amorphous Ta0.7Zr0.3O2.35 on 4H-SiC | ML-r2SCAN with hybrid band edges (remark: a learned potential made the glass; this method failed a lab check) | electron tunneling barrier 0.34 eV
amorphous Dy1O0.91N0.39 on GaN | ML-r2SCAN with hybrid band edges (remark: a learned potential made the glass; this method failed a lab check; 4f levels left out) | electron tunneling barrier 0.76 eV
a-Si$_{0.6}$Hf$_{0.4}$O$_{2}$/1L-WSe$_{2}$ interface | ML-r2SCAN with hybrid band edges (remark: a learned potential made the glass; this method failed a lab check) | electron tunneling barrier 1.85 eV
a-Sn$_{0.9}$Hf$_{0.1}$O$_{2}$/GaP interface | ML-r2SCAN with hybrid band edges (remark: a learned potential made the glass; this method failed a lab check) | electron tunneling barrier -1.39 eV